Task: estimate the ML-r²SCAN+rVV10 result for the La$_{2}$Br$_{5}$ homobilayer (remark: this method failed a lab check).
Answer: energy per unit area required to separate the layers 0.232 J/m²

Task: estimate the ML-r²SCAN with HSE06 band edges result for the $\mathrm{Vac_{Cu}}$ defect in trigonal ordered CuIn$_{0.5}$Ga$_{0.5}$O$_{2}$ [P$\bar{3}$m1] (remark: further charges may be stable).
Answer: (0/1-) level relative to the valence band maximum 0.14 eV

Q: What does ML-r²SCAN+rVV10 with HSE06 band edges give for fcc Cu(111) on cubic Gd$_{2}$O$_{3}$(110) (remark: this method failed a lab check; 4f levels left out)?
A: The n-SBH is 2.19 eV.

Task: estimate the ML-r2SCAN result for amorphous niobium-tellurium (37 at.% Nb and 63 at.% Te) (remark: a learned potential made the glass).
Answer: static dielectric constant ε$_{0}$ 20.4

Q: What does ML-r2SCAN give for cubic Pr$_{3}$Na$_{4}$Ge$_{3}$O$_{12}$I [P$\bar{4}$3n]?
A: The electron effective mass m* is 0.43 m0.

Task: estimate the ML-r²SCANh result for triclinic C$_{12}$H$_{11}$NO$_{2}$S$_{2}$ [P$\bar{1}$].
Answer: estimated energy gap 3.17 eV

Q: What does ML-r2SCAN give for Ni2ThGe2O7 [C2/m]?
A: The clamped-ion permittivity ε$_{∞}$ computed with the r2SCAN functional is 4.46.

Q: What does ML-r2SCAN give for Li2Zn4GaCu2As [Pmn21]?
A: The plasma frequency ω$_{p}$ is 5.20 eV.